Surrogate-model predictions

Within ML-estimated r2SCAN+rVV10, A15 Cr₃Si (100) grown on orthorhombic CaCl₂ (100) (remark: this method failed a lab check: work of separation) is found to have an ideal work of separation (W_sep) of 0.73 J/m^2. Within ML-estimated r2SCAN+rVV10, hexagonal perovskite Ba₅Nb₄O₁₅ (0001) grown on layered LiNbO₂ (0001) is found to have an ideal work of separation (W_sep) of 1.97 J/m^2. Within ML-estimated r2SCAN+rVV10, rhombohedral Bi (0001) grown on hexagonal Zr₅Si₃ (0001) is found to have an ideal work of separation (W_sep) of 2.02 J/m^2. Fm-3m TaN(100) on Pa-3 ZnSe2(100) was studied in ML-estimated r2SCAN+rVV10 (remark: this method failed a lab check: work of separation), where its ideal work of separation (W_sep) equals 1.7 J/m^2. orthorhombic Pt₃Ge₂ (100) grown on fcc Al (111) was studied in ML-estimated r2SCAN+rVV10, where its ideal work of separation (W_sep) equals 3.56 J/m^2. hexagonal Zr₅Si₃ (0001) grown on fluorite-type PtIn₂ (111) was studied in ML-estimated r2SCAN+rVV10, where its ideal work of separation (W_sep) equals 3.18 J/m^2. bcc Ta (100) grown on cubic OsSi (100) was studied in ML-estimated r2SCAN+rVV10 (remark: this method failed a lab check: work of separation), where its ideal work of separation (W_sep) equals 5.53 J/m^2. orthorhombic CrB (111) grown on hexagonal WC (10-11) was studied in ML-estimated r2SCAN+rVV10, where its ideal work of separation (W_sep) equals 4.33 J/m^2. Within ML-estimated r2SCAN+rVV10, cubic ScAs (100) grown on cubic LuPd (100) is found to have an ideal work of separation (W_sep) of 1.97 J/m^2. Within ML-estimated r2SCAN+rVV10, cubic Ar (111) grown on tetragonal GeO₂ (100) is found to have an ideal work of separation (W_sep) of 0.14 J/m^2. Within ML-estimated r2SCAN+rVV10, Zn (0001) bonded to BeO (11−20) (remark: this method failed a lab check: a work of adhesion's change between two substrates) is found to have a separation work of 0.35 J/m^2. Within ML-estimated r2SCAN+rVV10, fcc Ag (100) grown on rhombohedral Ni₃Se₂ (10-11) is found to have an ideal work of separation (W_sep) of 1.37 J/m^2. Within ML-estimated r2SCAN+rVV10, Pm-3m Ni3Si(110) on Fm-3m Ca(111) is found to have an ideal work of separation (W_sep) of 3.15 J/m^2. Within ML-estimated r2SCAN+rVV10, monoclinic CuAl (001) grown on cubic LiBr (100) (remark: this method failed a lab check: work of separation) is found to have an ideal work of separation (W_sep) of 0.53 J/m^2. hexagonal NbN (10-10) grown on cubic YPt₃ (111) was studied in ML-estimated r2SCAN+rVV10, where its ideal work of separation (W_sep) equals 2.33 J/m^2. cubic CoAl (110) grown on tetragonal NdOBr (001) was studied in ML-estimated r2SCAN+rVV10 (remark: this method failed a lab check: work of separation), where its ideal work of separation (W_sep) equals 0.32 J/m^2. Within ML-estimated r2SCAN+rVV10, Sb (0001) bonded to Mg-terminated KMgF₃ (001) (remark: this method failed a lab check: a work of adhesion's change between two substrates) is found to have a separation work of 0.22 J/m^2. Within ML-estimated r2SCAN+rVV10, hexagonal MoTe₂ (0001) grown on orthorhombic BaCO₃ (001) is found to have an ideal work of separation (W_sep) of 0.27 J/m^2. cubic Li₂S (110) grown on tetragonal InGaP₂ (112) [zincblende (110)] was studied in ML-estimated r2SCAN+rVV10, where its ideal work of separation (W_sep) equals 1.21 J/m^2. cubic NbO (100) grown on B₂₇-TiB (001) was studied in ML-estimated r2SCAN+rVV10, where its ideal work of separation (W_sep) equals 5.87 J/m^2. Within ML-estimated r2SCAN+rVV10, tetragonal MoSi₂ (001) grown on tetragonal BiOBr (001) (remark: this method failed a lab check: work of separation) is found to have an ideal work of separation (W_sep) of 0.39 J/m^2. Within ML-estimated r2SCAN+rVV10, cubic PbS (110) grown on hexagonal LiO (11-20) is found to have an ideal work of separation (W_sep) of 0.76 J/m^2. Fd-3m LaRh2(100) on R-3m Bi2GeTe4(0001) was studied in ML-estimated r2SCAN+rVV10 (remark: this method failed a lab check: work of separation), where its ideal work of separation (W_sep) equals 1.72 J/m^2. rhombohedral NiS (11-20) grown on orthorhombic Cr₃C₂ (101) was studied in ML-estimated r2SCAN+rVV10, where its ideal work of separation (W_sep) equals 2.64 J/m^2.